Approximate values from a learned model (not simulated directly).

NaSbO3/Ca0.5Pb0.5Sn0.5Ti0.5O3 on KNbO3(001) by an ML model of a dielectric-dependent hybrid+SOC (remark: this method failed a lab check) -> conduction-band edge of Ca0.5Pb0.5Sn0.5Ti0.5O3 above that of NaSbO3 2.2 eV